| crystal | symmetry | functional | result |
|---|---|---|---|
| calcium cadmium chloride CaCd₂Cl₆ | C2/m, monoclinic | ML-r²SCAN+rVV10 | hole effective mass 2.40 m_e |
| SF₄ | C222₁, orthorhombic | ML-r²SCAN+rVV10 | hole effective mass 5.9 m_e |
| C₁₈H₁₅ClN₂O₂ | P-1, triclinic | ML-r²SCAN+rVV10 | hole effective mass 10.0 m_e |
| Fr₆NbGaFe₄I₈Br₁₆ | P-1, triclinic | ML-r²SCAN+U+rVV10 | hole effective mass 8.7 m_e |
| lithium strontium plutonium chloride Li₂SrPuCl₈ | P-1, triclinic | ML-r²SCAN+rVV10 | hole effective mass 6.0 m_e |
| magnesium hafnium molybdenum oxide MgHfMoO₆ | P4₂nm, tetragonal | ML-r²SCAN+U | hole effective mass 2.18 m_e |
| RaLaSc3Ti2O11 | P1 | ML-r2SCAN | hole effective mass 3.23 m_e |
| NiZrO3 | R-3 | ML-r²SCAN, averaged at 300 K, over all directions | avg. m_h* 7.7 m_e |